Sc3Ni8SO8 (10-1) surface (Pc) / ML-DFT (r2SCAN) / surface energy σ 1.06 J m-2
Zn3CdV4F16 (121) surface (Immm) / ML-r²SCAN+U / surface energy σ 0.69 J m-2
RbBaHgSb (100) surface (F-43m) / ML-DFT (r2SCAN) / surface energy σ 0.35 J m-2
Sn2Si (111) surface (Fm-3m) / ML-DFT (r2SCAN) / surface energy σ 0.71 J m-2
Al7SbTe14As2 (0001) surface (P-3) / ML-r²SCAN+rVV10 / surface energy σ 0.12 J m-2
LiV2O5 (Cmc21), (150) surface / ML-r²SCAN+U / surface energy σ 0.50 J m-2
Sn2Ta2O7 (011) surface (P2/c) / ML-DFT (r2SCAN) / surface energy σ 0.56 J m-2
ScFeO3 (121) surface (Pnma) / ML-r²SCAN+U / surface energy σ 1.33 J m-2
Nb2Mn3Ni (01-18) surface (R-3m) / ML-DFT (r2SCAN) / surface energy σ 2.43 J m-2
LiMn3Re2Ag2Rh4S12 (102) surface (I-4) / ML-r²SCAN+rVV10 / surface energy σ 0.94 J m-2
TmTaB4 (041) surface (Pbam) / ML-DFT (r2SCAN) / surface energy σ 2.53 J m-2
Hf9Nb7N24 (10-2) surface (Pm) / ML-DFT (r2SCAN) / surface energy σ 1.51 J m-2
stannite Ag2CdSnS4 (211) surface / ML-DFT (r2SCAN) / surface energy σ 0.46 J m-2
Li8Th3ZrS12 (131) surface (P2) / ML-DFT (r2SCAN) / surface energy σ 0.53 J m-2
Sc6IrZnO (210) surface (F-43m) / ML-DFT (r2SCAN) / surface energy σ 1.56 J m-2
Li2Ti3Fe4N4 (111) surface (Cm) / ML-DFT (r2SCAN) / surface energy σ 1.55 J m-2
L21 Pd2ZrIn (110) surface / ML-DFT (r2SCAN) / surface energy σ 1.44 J m-2
PdAg (011) surface (Pnma) / ML-DFT (r2SCAN) / surface energy σ 1.28 J m-2
KYTa6C2N8 (R-3m), (100) surface / ML-DFT (r2SCAN) / surface energy σ 0.80 J m-2
CrHf3S6 (11-20) surface (R-3) / ML-DFT (r2SCAN) / surface energy σ 0.78 J m-2
Mg2Zn (110) surface (P-3) / ML-DFT (r2SCAN) / surface energy σ 0.77 J m-2
AlIn24Ga7 (111) surface (Pm-3m) / ML-DFT (r2SCAN) / surface energy σ 0.39 J m-2
Mg2GaTe4 (Imma), (100) surface / ML-DFT (r2SCAN) / surface energy σ 0.24 J m-2
IrNi2Ge2 (Cm), (11-1) surface / ML-DFT (r2SCAN) / surface energy σ 1.56 J m-2
Mg2Se3 (C2/m), (001) surface / ML-r²SCAN+rVV10 / surface energy σ 0.37 J m-2
Cu4Ge3O10 (210) surface (Pbca) / ML-DFT (r2SCAN) / surface energy σ 0.80 J m-2
CaHf2TeO8 (221) surface (Cmmm) / ML-DFT (r2SCAN) / surface energy σ 1.14 J m-2
YAuGe (P-62m), (10-10) surface / ML-DFT-PBEsol / surface energy σ 1.40 J m-2
CsHg3As (110) surface (I4mm) / ML-r²SCAN+rVV10 / surface energy σ 0.38 J m-2
Y2Fe2CP2 (20-1) surface (C2/m) / ML-DFT-PBEsol / surface energy σ 1.67 J m-2
W3Ni (101) surface (P4/mmm) / ML-DFT (r2SCAN) / surface energy σ 3.31 J m-2
TlInGa4N6 (Cmc21), (010) surface / ML-DFT (r2SCAN) / surface energy σ 1.49 J m-2